Surrogate-model predictions for materials that may not exist.

| crystal | theory | remark | result |
|---|---|---|---|
| In0.375Ga0.625As0.5Sb0.5/In0.375Ga0.625As on InP(001) | ML-HSE06 + SOC | this method failed a lab check | Ec(In₀.₃₇₅Ga₀.₆₂₅As) - Ec(In₀.₃₇₅Ga₀.₆₂₅As₀.₅Sb₀.₅) -0.30 eV |
| Al₀.₅Ga₀.₅As/In₀.₀₆₂₅Al₀.₃₁₂₅Ga₀.₆₂₅As heterostructure, strained to AlP (001) | ML-HSE06 + SOC | this method failed a lab check | Ec(In₀.₀₆₂₅Al₀.₃₁₂₅Ga₀.₆₂₅As) - Ec(Al₀.₅Ga₀.₅As) 0.07 eV |
| Al₀.₀₆₂₅Ga₀.₉₃₇₅As₀.₄₃₇₅P₀.₅₆₂₅/GaAs heterostructure, strained to MgS (001) | ML-HSE06 + SOC | this method failed a lab check | Ec(GaAs) - Ec(Al₀.₀₆₂₅Ga₀.₉₃₇₅As₀.₄₃₇₅P₀.₅₆₂₅) -0.24 eV |
| GaAs/In0.75Ga0.25As on InP(001) | ML-HSE06 + SOC | this method failed a lab check | Ec(In₀.₇₅Ga₀.₂₅As) - Ec(GaAs) -0.35 eV |
| In₀.₆₈₇₅Al₀.₃₁₂₅As/In₀.₄₃₇₅Al₀.₃₇₅Ga₀.₁₈₇₅P heterostructure, strained to AlAs (110) | ML-HSE06 + SOC | this method failed a lab check | Ec(In₀.₄₃₇₅Al₀.₃₇₅Ga₀.₁₈₇₅P) - Ec(In₀.₆₈₇₅Al₀.₃₁₂₅As) 0.39 eV |
| Ge/In₀.₆₈₇₅Ga₀.₃₁₂₅As heterostructure, strained to AlAs₀.₂₅P₀.₇₅ (001) | ML-HSE06 + SOC | this method failed a lab check | Ec(In₀.₆₈₇₅Ga₀.₃₁₂₅As) - Ec(Ge) -0.50 eV |
| In0.25Al0.75As0.625P0.375/MgS0.25Se0.75 on ZnSe(001) | ML-HSE06 + SOC | this method failed a lab check | Ec(MgS₀.₂₅Se₀.₇₅) - Ec(In₀.₂₅Al₀.₇₅As₀.₆₂₅P₀.₃₇₅) 0.13 eV |
| GaAs₀.₈₇₅Sb₀.₁₂₅/In₀.₄₃₇₅Al₀.₃₇₅Ga₀.₁₈₇₅As heterostructure, strained to InP (001) | ML-HSE06 + SOC | this method failed a lab check | Ec(In₀.₄₃₇₅Al₀.₃₇₅Ga₀.₁₈₇₅As) - Ec(GaAs₀.₈₇₅Sb₀.₁₂₅) 0.18 eV |
| Si₀.₇₁₈₇₅Ge₀.₂₈₁₂₅/Si heterostructure, strained to Si₀.₂₅Ge₀.₇₅ (001) | ML-HSE06 + SOC | this method failed a lab check | Ec(Si) - Ec(Si₀.₇₁₈₇₅Ge₀.₂₈₁₂₅) -0.23 eV |
| Mg₀.₃₇₅Cd₀.₀₆₂₅Zn₀.₅₆₂₅O/GaN heterostructure, strained to ZnO (0001) | ML-HSE06 + SOC | this method failed a lab check | Ec(GaN) - Ec(Mg₀.₃₇₅Cd₀.₀₆₂₅Zn₀.₅₆₂₅O) -0.05 eV |
| In0.6875Ga0.3125As/AlAs0.8125P0.1875 on Ge(110) | ML-HSE06 + SOC | this method failed a lab check | Ec(AlAs₀.₈₁₂₅P₀.₁₈₇₅) - Ec(In₀.₆₈₇₅Ga₀.₃₁₂₅As) 0.50 eV |
| GaAs0.25P0.75/In0.0625Al0.9375As on GaAs(110) | ML-HSE06 + SOC | this method failed a lab check | Ec(In₀.₀₆₂₅Al₀.₉₃₇₅As) - Ec(GaAs₀.₂₅P₀.₇₅) -0.07 eV |
| In₀.₃₇₅Al₀.₆₂₅P/Ge heterostructure, strained to AlP (001) | ML-HSE06 + SOC | this method failed a lab check | Ec(Ge) - Ec(In₀.₃₇₅Al₀.₆₂₅P) 0.18 eV |
| In0.5625Al0.4375As/AlSb on InP(001) | ML-HSE06 + SOC | this method failed a lab check | Ec(AlSb) - Ec(In₀.₅₆₂₅Al₀.₄₃₇₅As) 0.46 eV |
| Al₀.₆₈₇₅Ga₀.₃₁₂₅Sb/In₀.₂₅Al₀.₇₅As₀.₁₈₇₅Sb₀.₈₁₂₅ heterostructure, strained to InP (001) | ML-HSE06 + SOC | this method failed a lab check | Ec(In₀.₂₅Al₀.₇₅As₀.₁₈₇₅Sb₀.₈₁₂₅) - Ec(Al₀.₆₈₇₅Ga₀.₃₁₂₅Sb) -0.03 eV |
| InAs/In₀.₀₆₂₅Al₀.₀₆₂₅Ga₀.₈₇₅Sb heterostructure, strained to InSb (001) | ML-HSE06 + SOC | this method failed a lab check | Ec(In₀.₀₆₂₅Al₀.₀₆₂₅Ga₀.₈₇₅Sb) - Ec(InAs) 0.69 eV |
| InAs₀.₅₆₂₅P₀.₄₃₇₅/Al₀.₆₈₇₅Ga₀.₃₁₂₅As heterostructure, strained to GaAs (001) | ML-HSE06 + SOC | this method failed a lab check | Ec(Al₀.₆₈₇₅Ga₀.₃₁₂₅As) - Ec(InAs₀.₅₆₂₅P₀.₄₃₇₅) 0.72 eV |
| Mg₀.₃₁₂₅Zn₀.₆₈₇₅O/In₀.₀₆₂₅Al₀.₃₇₅Ga₀.₅₆₂₅N heterostructure, strained to ZnO (0001) | ML-HSE06 + SOC | this method failed a lab check | Ec(In₀.₀₆₂₅Al₀.₃₇₅Ga₀.₅₆₂₅N) - Ec(Mg₀.₃₁₂₅Zn₀.₆₈₇₅O) 0.13 eV |
| Al₀.₉₃₇₅Ga₀.₀₆₂₅As/Al₀.₅Ga₀.₅As heterostructure, strained to InP (001) | ML-HSE06 + SOC | this method failed a lab check | Ec(Al₀.₅Ga₀.₅As) - Ec(Al₀.₉₃₇₅Ga₀.₀₆₂₅As) 0.09 eV |
| Si₀.₇₅Ge₀.₂₅/In₀.₅₆₂₅Al₀.₄₃₇₅As₀.₁₂₅P₀.₈₇₅ heterostructure, strained to Si (001) | ML-HSE06 + SOC | this method failed a lab check | Ec(In₀.₅₆₂₅Al₀.₄₃₇₅As₀.₁₂₅P₀.₈₇₅) - Ec(Si₀.₇₅Ge₀.₂₅) 0.22 eV |
| Zn0.9375Cd0.0625Te/Hg0.625Cd0.375Se on InP(001) | ML-HSE06 + SOC | this method failed a lab check | Ec(Hg₀.₆₂₅Cd₀.₃₇₅Se) - Ec(Zn₀.₉₃₇₅Cd₀.₀₆₂₅Te) -1.58 eV |
| Zn₀.₃₁₂₅Cd₀.₆₈₇₅Se/InP heterostructure, strained to GaAs (001) | ML-HSE06 + SOC | this method failed a lab check | Ec(InP) - Ec(Zn₀.₃₁₂₅Cd₀.₆₈₇₅Se) 0.26 eV |
| GaN/In0.1875Al0.375Ga0.4375N on ZnO(0001) | ML-HSE06 + SOC | this method failed a lab check | Ec(In₀.₁₈₇₅Al₀.₃₇₅Ga₀.₄₃₇₅N) - Ec(GaN) -0.04 eV |
| Si0.9375Ge0.0625/Si0.96875Ge0.03125 on Si0.59375Ge0.40625(001) | ML-HSE06 + SOC | this method failed a lab check | Ec(Si₀.₉₆₈₇₅Ge₀.₀₃₁₂₅) - Ec(Si₀.₉₃₇₅Ge₀.₀₆₂₅) -0.02 eV |
| In0.3125Al0.6875As0.3125P0.375Sb0.3125/GaSb on InP(001) | ML-HSE06 + SOC | this method failed a lab check | Ec(GaSb) - Ec(In₀.₃₁₂₅Al₀.₆₈₇₅As₀.₃₁₂₅P₀.₃₇₅Sb₀.₃₁₂₅) 0.06 eV |
| AlAs/In0.25Al0.625Ga0.125As on Ge(001) | ML-HSE06 + SOC | this method failed a lab check | Ec(In₀.₂₅Al₀.₆₂₅Ga₀.₁₂₅As) - Ec(AlAs) 0.19 eV |
| InAs₀.₆₂₅P₀.₃₇₅/Zn₀.₄₃₇₅Cd₀.₅₆₂₅Se heterostructure, strained to GaSb (001) | ML-HSE06 + SOC | this method failed a lab check | Ec(Zn₀.₄₃₇₅Cd₀.₅₆₂₅Se) - Ec(InAs₀.₆₂₅P₀.₃₇₅) 0.33 eV |
| Si₀.₂₁₈₇₅Ge₀.₇₈₁₂₅/MgS heterostructure, strained to GaAs (001) | ML-HSE06 + SOC | this method failed a lab check | Ec(MgS) - Ec(Si₀.₂₁₈₇₅Ge₀.₇₈₁₂₅) 0.45 eV |
| In₀.₁₈₇₅Ga₀.₈₁₂₅As₀.₆₂₅Sb₀.₃₇₅/Cd₀.₉₃₇₅Mg₀.₀₆₂₅S₀.₃₁₂₅Se₀.₅₆₂₅Te₀.₁₂₅ heterostructure, strained to InP (001) | ML-HSE06 + SOC | this method failed a lab check | Ec(Cd₀.₉₃₇₅Mg₀.₀₆₂₅S₀.₃₁₂₅Se₀.₅₆₂₅Te₀.₁₂₅) - Ec(In₀.₁₈₇₅Ga₀.₈₁₂₅As₀.₆₂₅Sb₀.₃₇₅) -0.22 eV |
| Hg0.3125Mg0.6875S0.3125Se0.6875/AlAs0.25P0.3125Sb0.4375 on InP(001) | ML-HSE06 + SOC | this method failed a lab check | Ec(AlAs₀.₂₅P₀.₃₁₂₅Sb₀.₄₃₇₅) - Ec(Hg₀.₃₁₂₅Mg₀.₆₈₇₅S₀.₃₁₂₅Se₀.₆₈₇₅) 0.59 eV |
| In₀.₂₅Al₀.₇₅As/In₀.₇₅Al₀.₂₅As₀.₈₇₅P₀.₁₂₅ heterostructure, strained to InP (001) | ML-HSE06 + SOC | this method failed a lab check | Ec(In₀.₇₅Al₀.₂₅As₀.₈₇₅P₀.₁₂₅) - Ec(In₀.₂₅Al₀.₇₅As) -0.59 eV |
| Si0.0625Ge0.875Sn0.0625/Si0.375Ge0.625 on Si(001) | ML-HSE06 + SOC | this method failed a lab check | Ec(Si₀.₃₇₅Ge₀.₆₂₅) - Ec(Si₀.₀₆₂₅Ge₀.₈₇₅Sn₀.₀₆₂₅) -0.09 eV |